These calculated values have been blurred a little, so none is exact.

The table lists the approximate DFT-HSE06 E$_b$ for neutral defects (isolated defects minus complex) for Ti on Al's site next to Zr on Al's site in wurtzite AlN (P63mc) as 0.89 eV.
The approximate DFT-r2SCAN E$_b$ for (N$_\text{O}$-H$_\text{i}$)$^{0}$ formed from N$_\text{O}^{-1}$ + H$_\text{i}^{+1}$ (isolated defects minus complex) for the N-H pair (N$_\text{O}$–H$_\text{i}$) in θ-Al$_2$O$_3$ is about 2.08 eV.
If you need the n-type Schottky barrier for Bi(0001) on LaGaO3(010) (orthorhombic perovskite structure), approximate r²SCAN+rVV10 with HSE06 band edges gives about 1.9 eV.
Within the approximate DFT-HSE06 approximation, the impurity segregation energy (interface minus bulk AlN) for a substitutional Si impurity (Al or Ga site) at the AlN/GaN(0001) interface (areal density 2.85 × 10¹⁴ cm⁻²) takes the value -0.38 eV.
Entry for B on Si's site next to P on Si's site in Si2N2O (Cmc21): approximate DFT-HSE06 metastable charge-state transition level (-2/-1) referenced to the VBM = about 3.93 eV.
Approximate HSE06 + spin-orbit coupling valence band discontinuity ΔE$_v$ (positive if higher in the first layer) for CdTe/Hg0.5Mg0.5Te on CdTe(001): about 0.0 eV.
The impurity segregation energy (interface minus bulk In$_{0.5}$Ga$_{0.5}$As) for Te in place of As or P at the interface of In0.5Ga0.5As on InP(001) (1.43×10¹⁴ per cm²), according to approximate DFT-r2SCAN, is about 0.15 eV.
Result for Cd migration by the vacancy mechanism in MgO (Fm-3m, rock-salt, on Mg's site, paired with a vacancy of Mg, charge -2), approximate DFT-r2SCAN level, highest transition-state energy among solute hops: about 1.47 eV.
Estimated impurity segregation energy (interface minus bulk Si$_{0.5}$Ge$_{0.5}$) for interstitial sodium at the interface of Si$_{0.5}$Ge$_{0.5}$ grown on (001)-oriented silicon (areal density 1.69 × 10¹⁴ cm⁻²) (remark: the alloy is an ordered stand-in) (approximate DFT-HSE06): about -0.04 eV.
